Machine-learning estimates, not calculations

rock-salt NiO (100) on top of orthorhombic RuAs2 (101) by ML-predicted r2SCAN+rVV10 => work of separation (WoS) 1.09 J m-2
P63/mmc Nb4AlC3(0001) on Cmc21 HfGeTe4(010) by ML-predicted r2SCAN+rVV10 (remark: this method failed a lab check: work of separation) => work of separation (WoS) 2.1 J m-2
orthorhombic HfSi (110) on top of rhombohedral RbErO2 (10-14) by ML-predicted r2SCAN+rVV10 (remark: this method failed a lab check: work of separation) => work of separation (WoS) 1.19 J m-2
I4/mmm BaO2(001) on F-43m SiGe(110) by ML-predicted r2SCAN+rVV10 => work of separation (WoS) 1.41 J m-2
α-W (110) on top of zircon-type TaBO4 (110) by ML-predicted r2SCAN+rVV10 (remark: this method failed a lab check: work of separation) => work of separation (WoS) 2.38 J m-2
tetragonal Ca4Sb2O (001) on top of tetragonal BAsO4 (100) by ML-predicted r2SCAN+rVV10 => work of separation (WoS) 0.64 J m-2
hexagonal Tm (10-11) on top of cubic LuMg (110) by ML-predicted r2SCAN+rVV10 => work of separation (WoS) 2.11 J m-2
Fm-3m ZrC(100) on Pm-3m LaPd3(110) by ML-predicted r2SCAN+rVV10 => work of separation (WoS) 2.58 J m-2
D03 Fe3Si (100) on top of tetragonal Ta2B (001) by ML-predicted r2SCAN+rVV10 => work of separation (WoS) 5.37 J m-2
R-3c LaCuO3(11-20) on Pm-3m NbIr3(110) by ML-predicted r2SCAN+rVV10 => work of separation (WoS) 4.22 J m-2
P4/mbm YB4(100) on P63/mmc ScTe(10-10) by ML-predicted r2SCAN+rVV10 => work of separation (WoS) 1.12 J m-2
cubic MgAu (110) on top of rhombohedral MgAl2Se4 (0001) by ML-predicted r2SCAN+rVV10 (remark: this method failed a lab check: work of separation) => work of separation (WoS) 0.36 J m-2
fcc Au (111) on top of L12 Ni3Si (111) by ML-predicted r2SCAN+rVV10 => work of separation (WoS) 2.77 J m-2
cubic YPt3 (111) on top of trigonal PtSe2 (0001) by ML-predicted r2SCAN+rVV10 => work of separation (WoS) 1.43 J m-2
Sb (0001)/BaF2 (110) by ML-predicted r2SCAN+rVV10 (remark: this method failed a lab check: a work of adhesion's change between two substrates) => interfacial cleavage energy 0.2 J m-2
cubic ZrRu (110) on top of orthorhombic TiSi (110) by ML-predicted r2SCAN+rVV10 => work of separation (WoS) 3.27 J m-2